# Estimates from a network trained on simulations for possibly hypothetical materials (not calculations)

ML-DFT-r2SCAN run on La5Sn2As in I4/mcm finished: free-carrier plasma frequency = 1.76 eV
ML-DFT-PBEsol run on Mn12Ga3Ge3As8C12 in P-6m2, (0001) surface finished: surface energy per unit area = 0.33 J m-2
ML-DFT-r2SCAN run on a-B23.9Si7.5Ge6O62.7 (remark: a learned potential made the glass) finished: DC dielectric constant = 3.86
ML-DFT-r2SCAN run on Rb2NaAu3F12 in R-3 finished: formation energy from the elements = -1.92 eV/atom
ML-r²SCAN with HSE06 band edges run on TiPdGe on an InAlP2 (001) substrate (remark: this method failed a lab check) finished: n-SBH = 1.05 eV
ML-DFT-r2SCAN run on V2RuNi5 in P3 finished: free-carrier plasma frequency = 2.28 eV
ML-r²SCAN with hybrid band edges run on a-Ba0.7La0.3O1.15/GaSb heterojunction (remark: a learned potential made the glass; this method failed a lab check) finished: conduction band offset (CBO, Ba0.7La0.3O1.15 relative to GaSb) = 1.51 eV
ML-r²SCAN+U run on LiSbSiO5 in C2/c finished: shear modulus of elasticity = 70 GPa
ML-r²SCAN with HSE06 band edges run on NbZn3 on a 4H-SiC (000-1) substrate (remark: this method failed a lab check) finished: n-SBH = 1.86 eV
ML-r²SCAN+rVV10 with HSE06 band edges run on Sb(0001) on YVO4(110) (zircon structure) finished: n-SBH = 0.42 eV
ML-r²SCAN+rVV10 run on Pnma SrCO3(001) on Pmc21 ScAlN2(010) [wurtzite (10-10)] (remark: this method failed a lab check) finished: ideal work of separation (W_sep) = 1.28 J m-2
ML-r²SCAN+rVV10 with HSE06 band edges run on tetragonal Mo2B (211) contact to monoclinic As2Se3 (010) (remark: this method failed a lab check) finished: n-SBH = 1.23 eV
an ML model of the study of adsorption in HSE06 (starting from r²SCAN's structures) run on TbBiSe3 in R3m, (10-11) surface finished: OH adsorption energy (HSE06) = 0.34 eV
ML-r²SCAN+D3 run on amorphous As17Sb8Ge8S67 (remark: a learned potential made the glass) finished: energy of formation (E_form) = -0.13 eV/atom
ML-r²SCAN+rVV10 run on rhombohedral Bi2Te3 (0001)/cubic MgSe2 (100) stack (remark: this method failed a lab check) finished: ideal work of separation (W_sep) = 0.27 J m-2
an ML model of a dielectric-dependent hybrid + SOC run on Pb0.5Ca0.5SnO3/KTaO3 interface, (001) orientation, at the in-plane lattice constant of CaSnO3 (remark: this method failed a lab check) finished: Ev(Ca0.5Pb0.5SnO3) - Ev(KTaO3) = 0.89 eV